Estimates for ideal, clean interfaces

[ML-estimated r2SCAN+rVV10] orthorhombic ZrSi(001)/cubic CdSe(110) interface (remark: this method failed a lab check: work of separation): work of separation (WoS) = 1.2 J m-2
[ML-estimated r2SCAN+rVV10] cubic CoSi(111)/cubic Mo(110) interface: work of separation (WoS) = 4.9 J m-2
[ML-estimated r2SCAN+rVV10] orthorhombic NiGe(011)/cubic CuAu3(100) interface: work of separation (WoS) = 2.5 J m-2
[ML-estimated r2SCAN+rVV10] monoclinic MoTe2(001)/orthorhombic CrB(111) interface: work of separation (WoS) = 1 J m-2
[ML-estimated r2SCAN+rVV10] tetragonal TiGa3(101)/cubic Au(111) interface: work of separation (WoS) = 2.7 J m-2
[ML-estimated r2SCAN+rVV10] hexagonal Sc5Si3(0001)/hexagonal MnTe(10-10) interface (remark: this method failed a lab check: work of separation): work of separation (WoS) = 1.7 J m-2
[ML-estimated r2SCAN+rVV10] tetragonal CrO2(110)/tetragonal PdHg(110) interface: work of separation (WoS) = 1.3 J m-2
[ML-estimated r2SCAN+rVV10] tetragonal Pd4Se(100)/cubic LaPt2(110) interface: work of separation (WoS) = 3.2 J m-2
[ML-estimated r2SCAN+rVV10] hexagonal Ru(10-10)/monoclinic TaON(100) interface (remark: this method failed a lab check: work of separation): work of separation (WoS) = 1.7 J m-2
[ML-estimated r2SCAN+rVV10] P-3m1 Zr5Te6(11-20) on Pm-3m HoHg(110): work of separation (WoS) = 1.7 J m-2
[ML-estimated r2SCAN+rVV10] Pm-3m PdCu3(111) on F-43m InSb(110) (remark: this method failed a lab check: work of separation): work of separation (WoS) = 1.6 J m-2
[ML-estimated r2SCAN+rVV10] tetragonal ZrO2(101)/trigonal SnS2(0001) interface: work of separation (WoS) = 0.5 J m-2
[ML-estimated r2SCAN+rVV10] Pnnm FeP2(010) on Cmc21 Zn2PN3(100): work of separation (WoS) = 1.3 J m-2
[ML-estimated r2SCAN+rVV10] cubic ErSb(100)/cubic LaCd(110) interface: work of separation (WoS) = 1.4 J m-2
[ML-estimated r2SCAN+rVV10] R-3c LaCuO3(01-12) on Pnma GdScO3(100) (remark: this method failed a lab check: work of separation): work of separation (WoS) = 2.4 J m-2
[ML-estimated r2SCAN+rVV10] tetragonal NbPd3(001)/cubic Yb(110) interface: work of separation (WoS) = 2.6 J m-2
[ML-estimated r2SCAN+rVV10] hexagonal Ti2InN(0001)/cubic ZnTe(110) interface (remark: this method failed a lab check: work of separation): work of separation (WoS) = 2.3 J m-2
[ML-estimated r2SCAN+rVV10] Pnma SrTa2O6(100) on P-4m2 AlGaAs2(100) [zincblende (110)]: work of separation (WoS) = 1.4 J m-2
[ML-estimated r2SCAN+rVV10] tetragonal WO3(001)/cubic La2Sn2O7(100) interface: work of separation (WoS) = 1.2 J m-2
[ML-estimated r2SCAN+rVV10] hexagonal AuSn(10-10)/hexagonal InGaO3(0001) interface (remark: this method failed a lab check: work of separation): work of separation (WoS) = 1.3 J m-2
[ML-estimated r2SCAN+rVV10] hexagonal TaB2(0001)/rhombohedral KPrO2(10-14) interface (remark: this method failed a lab check: work of separation): work of separation (WoS) = 1.2 J m-2
[ML-estimated r2SCAN+rVV10] Pm-3m VIr3(110) on Cc Ga2Se3(010) (remark: this method failed a lab check: work of separation): work of separation (WoS) = 2.5 J m-2
[ML-estimated r2SCAN+rVV10] Cu(111) bonded to Ca-terminated orthorhombic perovskite-type CaZrO3(010) (remark: this method failed a lab check: a work of adhesion's change between two substrates): interfacial cleavage energy = 1.1 J m-2
[ML-estimated r2SCAN+rVV10] Fm-3m Pt(100) on P-62m TaN(10-10): work of separation (WoS) = 4.6 J m-2
[ML-estimated r2SCAN+rVV10] hexagonal TaB2(10-12)/tetragonal NbP(101) interface: work of separation (WoS) = 3.2 J m-2
[ML-estimated r2SCAN+rVV10] orthorhombic PtGe2(010)/orthorhombic ZrSi2(021) interface: work of separation (WoS) = 2 J m-2
[ML-estimated r2SCAN+rVV10] monoclinic Ni3Sn4(001)/orthorhombic Ca3GeO(121) interface (remark: this method failed a lab check: work of separation): work of separation (WoS) = 1.3 J m-2
[ML-estimated r2SCAN+rVV10] cubic DyH2(110)/cubic Rb2SnCl6(110) interface (remark: this method failed a lab check: work of separation): work of separation (WoS) = 1.1 J m-2
[ML-estimated r2SCAN+rVV10] P6/mmm YB2(10-11) on Pm-3m ErMg(110): work of separation (WoS) = 2.3 J m-2
[ML-estimated r2SCAN+rVV10] cubic PbTiO3(100)/orthorhombic BaTiO3(010) interface: work of separation (WoS) = 1.4 J m-2
[ML-estimated r2SCAN+rVV10] orthorhombic PbZrO3(100)/cubic NdPdBi(110) interface: work of separation (WoS) = 1.2 J m-2
[ML-estimated r2SCAN+rVV10] hexagonal ScB2(11-20)/tetragonal ZnAl2Se4(100) interface (remark: this method failed a lab check: work of separation): work of separation (WoS) = 1.4 J m-2